Si₁₆.₈Al₁₂.₈Sc₇O₆₃.₄ glass | an ML model of a learned potential | mass density ρ_m: 2.67 g cm⁻³
Al₂₁.₇Si₁₂.₈La₄.₃O₅₄.₅N₆.₇ glass | an ML model of a learned potential | mass density ρ_m: 3.25 g cm⁻³
Si₂₇.₅Sr₈.₇O₆₃.₈ glass | an ML model of a learned potential | mass density ρ_m: 2.80 g cm⁻³
Al₁₇.₆Ta₁₀.₄Si₆.₆O₆₅.₅ glass | an ML model of a learned potential | mass density ρ_m: 4.33 g cm⁻³
Te₂₃.₉La₈.₁Al₃.₂O₆₄.₈ glass | an ML model of a learned potential | mass density ρ_m: 4.89 g cm⁻³
amorphous Ge33Sb16As51 | an ML model of a learned potential | mass density ρ_m: 5.08 g cm⁻³
amorphous Si91La9 oxide | an ML model of a learned potential | mass density ρ_m: 2.53 g cm⁻³
amorphous Si58Ga12Se30 | an ML model of a learned potential | mass density ρ_m: 3.77 g cm⁻³